Estimated by a model fitted to DFT

When the scandium-tungsten pair (ScHf–WHf) in ferroelectric orthorhombic HfO$_{2}$ is calculated with estimated HSE06 hybrid DFT, the binding energy (positive = bound) for Sc$_{\mathrm{Hf}}^{-}$ + W$_{\mathrm{Hf}}^{3-}$ ⇌ (Sc$_{\mathrm{Hf}}$-W$_{\mathrm{Hf}}$)$^{4-}$ is -0.29 eV.

When the beryllium-lithium pair (Be$_{\mathrm{Si}}$–Li$_{\mathrm{i}}$) in zinc-blende SiC is calculated with surrogate HSE06 hybrid DFT, the binding energy (positive = bound) for Be$_{\mathrm{Si}}^{-}$ + Li$_{\mathrm{i}}^{+}$ ⇌ (Be$_{\mathrm{Si}}$-Li$_{\mathrm{i}}$)$^{0}$ is 1.18 eV.

We ran ML-estimated HSE06 hybrid DFT on the beryllium-magnesium pair (BeAl–MgAl) in alpha-Al$_{2}$O$_{3}$ (R$\bar{3}$c, no. 167) (remark: shallow levels aren't counted) and found that its double donor level (2+/+) above E$_{v}$ is 0.12 eV.